Wherever a method is named below, the value is a machine-learned estimate of what it would give, not a calculation or measurement. Some random noise has been added.

The estimated r2SCAN+rVV10 work of separation (relaxed, with the impurity staying on whichever surface gives the lower energy) for RuAl(110)/Mo2C(111) (ζ-Fe2N structure) with H at a coverage of 0.50 ML between film and substrate (remark: this method has passed no lab check, and failed one on pairs that react) is 2.8 J/m².
System: FeB-type TiB(210) covered first with a sheet density of 2.6e14 H atoms per cm² and then with Ti(0001) (remark: this method has passed no lab check, and failed one on pairs that react); functional: estimated r2SCAN+rVV10; separation energy per unit area (after relaxation, impurity kept on the side that minimizes the energy): about 4.15 J/m2.
Q: What is the estimated r2SCAN work of separation after relaxation for In(101) on N-ended TaN(0001) (tungsten carbide structure) with 13.5 C atoms per square nanometre where the two meet (remark: not checked against measurements)? A: about 0.5 J/m2.
If estimated r2SCAN is used for W(110) on MoSi2(101) (molybdenum disilicide structure) with Cr at a coverage of 0.95 ML trapped beneath the film (remark: not checked against measurements), the resulting work of separation after relaxation is 4.22 J/m2.
[estimated r2SCAN+rVV10] The impurity-modified work of separation for KCl(001) (rock salt structure) covered first with O at 0.56 monolayer coverage and then with Au(111) (remark: this method failed a lab check: a work of adhesion's change between two substrates) is about 0.53 J/m².
When the Mo(110)/La2SiO5(100) (X1 oxyorthosilicate structure) interface after the addition of Cl at 0.87 monolayer coverage (remark: this method failed a lab check: a work of adhesion's change between two substrates) is treated with estimated r2SCAN+rVV10, the work of separation (relaxed separated slabs minus the joined interface, per unit area, with the impurity on its preferred side) is about 0.8 J/m2.
Estimated r2SCAN+rVV10 | rock salt-type NaCl(110) covered first with H at a coverage of 1/2 ML and then with Fe(110) (remark: this method failed a lab check: a work of adhesion's change between two substrates) | interfacial work of separation (both surfaces relaxed, impurity retained by the one that binds it more strongly) | 0.5 J/m2
We report the estimated r2SCAN relaxed adhesion energy (work per area to split the interface, minimized over which surface keeps the impurity) for Sb(0001) in contact with ZnO(10-10) (wurtzite structure) across an interface containing 1.00 ML of F (remark: not checked against measurements) as 0.71 J/m².
In the case of Re(0001) on TaN-ended TaN(11-21) (ε-TaN structure) with 9.5e14 atoms/cm² of Mn between them (remark: not checked against measurements), the relaxed film-substrate work of separation from estimated r2SCAN is 4.5 J/m2.
This section concerns Tl(0001) on lithium niobate-type LiTaO3(10-10) with a sheet density of 9.9e14 Mn atoms per cm² between them (remark: this method failed a lab check: a work of adhesion's change between two substrates), whose relaxed adhesion energy (work per area to split the interface, minimized over which surface keeps the impurity) in estimated r2SCAN+rVV10 is 1.0 J/m2.
Note on Al(001) on β-gallia-type Ga2O3(010) with 1.3e15 C atoms per square centimetre between them (remark: this method failed a lab check: a work of adhesion's change between two substrates): work of separation (relaxed, with the impurity staying on whichever surface gives the lower energy) with estimated r2SCAN+rVV10 is 1.98 J/m2.
In estimated r2SCAN, the relaxed work of adhesion associated with the TiN(001)/rock salt-type TaN(110) boundary decorated with 9.2 H atoms per square nanometre (remark: not checked against measurements) is 0.42 J/m².
Density functional theory with estimated r2SCAN+rVV10 puts the relaxed adhesion energy (work per area to split the interface, minimized over which surface keeps the impurity) for Li(110) bonded to wurtzite-type AlN(11-20) with Cl at 1 monolayer coverage in between (remark: this method failed its lab check) at 1.47 J/m2.
The predicted relaxed work of separation (impurity left on the energetically preferred surface) for an overlayer of Sn(100) on SrO(110) (rock salt structure) with an amount of P equivalent to 0.92 ML at the buried interface (remark: this method failed a lab check: a work of adhesion's change between two substrates), using estimated r2SCAN+rVV10, is 0.6 J/m2.
For a system consisting of Sb(0001) bonded to Ta2Si(101) (CuAl2 structure) with a sheet density of 1.3e15 B atoms per cm² in between (remark: this method has passed no lab check, and failed one on pairs that react), the estimated r2SCAN+rVV10 relaxed work of separation (impurity left on the energetically preferred surface) is about 0.82 J/m².
For Sn(100) on B-type pentoxide-type Ta2O5(100) with an amount of F equivalent to 0.50 ML trapped beneath the film (remark: not checked against measurements), estimated r2SCAN gives the relaxed interfacial work of separation as 0.69 J/m2.
